Machine-learning estimates, not calculations

{"formula": "cubic LaRu2 (100) on top of cubic SrS (100)", "xc": "estimated r2SCAN+rVV10", "remark": "this method failed a lab check: work of separation", "work of separation per unit area [J m⁻²]": 1.09}
{"formula": "fcc Pt (111) on top of orthorhombic InS (101)", "xc": "estimated r2SCAN+rVV10", "remark": "this method failed a lab check: work of separation", "work of separation per unit area [J m⁻²]": 1.76}
{"formula": "γ′-Cu3Al (100) on top of triclinic Te3SeO8 (001)", "xc": "estimated r2SCAN+rVV10", "remark": "this method failed a lab check: work of separation", "work of separation per unit area [J m⁻²]": 0.6}
{"formula": "hexagonal LiPd (10-10) on top of hexagonal Zr5Al3C (10-10)", "xc": "estimated r2SCAN+rVV10", "work of separation per unit area [J m⁻²]": 3.43}
{"formula": "tetragonal HfH2 (101) on top of C15 YNi2 (111)", "xc": "estimated r2SCAN+rVV10", "work of separation per unit area [J m⁻²]": 2.46}
{"formula": "Cu(001) on TiO2(110) (brookite structure)", "xc": "estimated r2SCAN+rVV10", "remark": "this method failed a lab check: a work of adhesion's change between two substrates", "interface separation energy [J m⁻²]": 0.92}
{"formula": "cubic ScSe (100) on top of hexagonal YB2 (11-20)", "xc": "estimated r2SCAN+rVV10", "work of separation per unit area [J m⁻²]": 2.07}
{"formula": "rock-salt CdO (100) on top of tetragonal InGaAs2 (112) [zincblende (110)]", "xc": "estimated r2SCAN+rVV10", "work of separation per unit area [J m⁻²]": 0.7}
{"formula": "cubic CdTe (110) on top of orthorhombic Na2PtO2 (001)", "xc": "estimated r2SCAN+rVV10", "work of separation per unit area [J m⁻²]": 0.47}
{"formula": "half-Heusler TaRuSb (110) on top of orthorhombic MoO3 (100)", "xc": "estimated r2SCAN+rVV10", "work of separation per unit area [J m⁻²]": 2.03}
{"formula": "rhombohedral Bi4Te3 (10-14) on top of trigonal Li2ZrF6 (10-10)", "xc": "estimated r2SCAN+rVV10", "work of separation per unit area [J m⁻²]": 0.23}
{"formula": "Fm-3m Pb(111) on P6/mmm TiB2(0001)", "xc": "estimated r2SCAN+rVV10", "work of separation per unit area [J m⁻²]": 2.93}